Properties predicted by machine learning (not simulated directly)

At the ML-r2SCAN level, the crystalline Ru3Nb/a-Al2O3 interface (remark: a learned potential made the glass; this method failed a lab check) shows an effective metal work function of 4.53 eV.
At the ML-r2SCAN level, the MnW/a-ZrO2 interface (remark: a learned potential made the glass; this method failed a lab check) shows an effective metal work function of 4.11 eV.
According to ML-r2SCAN, the largely disordered BaLu/a-Al2O3 interface (remark: a learned potential made the glass; this method failed a lab check) has an effective metal work function of 3.13 eV.
At the ML-r2SCAN level, the crystalline MoNb/a-HfSiO4 interface, interfacial oxygen 2 nm⁻² (remark: a learned potential made the glass; this method failed a lab check) shows an effective metal work function of 4.22 eV.
According to ML-r2SCAN, the Pt3Be/a-HfSiO4 interface (remark: a learned potential made the glass; this method failed a lab check) has an effective metal work function of 5.22 eV.
According to ML-r2SCAN, the AlBa/a-ZrO2 interface, interfacial oxygen 4.5 nm⁻² (remark: a learned potential made the glass; this method failed a lab check) has an effective metal work function of 3.50 eV.
According to ML-r2SCAN, crystalline HfNbN2 on amorphous ZrO2 (remark: a learned potential made the glass; this method failed a lab check) has an effective metal work function of 3.82 eV.
According to ML-r2SCAN, the crystalline V3TaN4/a-HfO2 interface (remark: a learned potential made the glass; this method failed a lab check) has an effective metal work function of 3.81 eV.